Estimates, from a fitted model

For each compound: ML-estimated point of fusion [K]; ML-estimated thermal conductivity [W/mK]; ML-estimated bulk modulus [GPa]; ML-estimated Young's modulus [GPa]; ML-estimated formation enthalpy [eV/at.]
CsCd2S3, 1252, 1.27, 32.9, 36.3, -0.96
Cr0.95Yb0.05Se1.82Te0.16, 1295, 2.10, 54, 71, -0.67
Ag3SbS4, 909, 0.487, 41.0, 31.9, -0.17
TiIn2 (P63/mmc), 1275, 14.2, 82, 115, -0.23
CuZr2O4, 1989, 3.27, 155, 152, -3.06
K2NdCl5, 903, 0.92, 22.2, 27.9, -2.50
BaWO3, 2161, 42.8, 189, 230, -2.59
Rb3Yb2I9, 874, 0.58, 12.6, 16.7, -1.64
Si2W3, 2445, 15.1, 284, 358, -0.20
SiMo2, 2438, 19.6, 245, 329, -0.37
Ta4NaN7, 2096, 7.2, 226, 288, -1.08
PbCs8O6, 902, 0.62, 27.0, 26.3, -1.37
ordered ZnI1.2Cl0.8, 644, 1.05, 14.4, 19.3, -1.00
PbTl2, 513, 20.4, 33.7, 20.3, -0.02
CoBi, 1178, 15.9, 107, 144, 0.10
BeGeSb2, 999, 21.5, 61, 90, 0.00